Machine-learning estimates, not calculations

Within surrogate HSE06, Sr on In's site next to W on Zn's site in InGaZnO4 (space group P2/m) (an ordered alloy) is found to have a binding energy (positive if they attract) (Sr_In(-1) + W_Zn(+3) → Sr_In–W_Zn(+2)) of 0.91 eV.
Interstitial Mn next to interstitial Ni in monoclinic ZrO2 (space group P21/c) was studied in ML-HSE06 (remark: shallow levels aren't counted), where its E(+3/+2) − E_VBM equals 2.47 eV.
An extra, interstitial H atom next to a Ni_i interstitial in 4H-SiC was studied in estimated HSE06 (remark: shallow levels aren't counted), where its transition level below conduction band (+2/+1) equals 3.11 eV.
Within ML-predicted HSE06, a complex of the Al-on-Hf substitution and Mn at a site normally held by Hf at nearest-neighbour separation in monoclinic HfO2 is found to have a binding energy associated with Al_Hf(-1) + Mn_Hf(+1) → Al_Hf–Mn_Hf(0) of 0.64 eV.
The Cl_O-V_Mg pair in rock-salt MgO was studied in estimated HSE06, where its binding energy with pair and constituents neutral equals 7.64 eV.
Vacancy-mediated Ag_Si (V_Si partner) carrying total charge -1 in Si (diamond-cubic) was studied in surrogate r2SCAN, where its rate-limiting migration barrier equals 1.73 eV.
Within estimated HSE06, the Se_N-C_i pair in wurtzite AlN is found to have a binding energy associated with Se_N(+1) + C_i(+4) → Se_N–C_i(+5) of -1.94 eV.
C migration by the vacancy mechanism in GeO2 (space group P3121) (α-quartz, on O's site, paired with a vacancy of O, charge 0) was studied in ML-HSE06, where its migration barrier equals 3.09 eV.
Within ML-predicted HSE06, Cd on Si's site next to Sc on Ge's site in zinc-blende SiGe (an ordered alloy) is found to have a binding energy (positive if they attract) (Cd_Si(0) + Sc_Ge(-1) + h⁺ → Cd_Si–Sc_Ge(0)) of 0.66 eV.
Within ML-estimated HSE06, Sn on Ga's site next to a vacancy of Sb in zinc-blende GaSb (remark: shallow levels aren't counted) is found to have a transition level above valence band (0/-1) of 0.57 eV.
Within surrogate HSE06, tin replacing a copper atom beside gallium substituting for copper in cuprite Cu2O is found to have a binding energy (attraction positive) for Ga_Cu(+1) + Sn_Cu(+1) → Ga_Cu–Sn_Cu(+2) of -0.39 eV.
Within ML-HSE06, the nearest-neighbour configuration of a single Fe atom replacing Hf and C at a site normally held by Zr in HfZrO4 (space group Pc) (an ordered alloy) is found to have a binding energy of the +3 complex of 0.49 eV.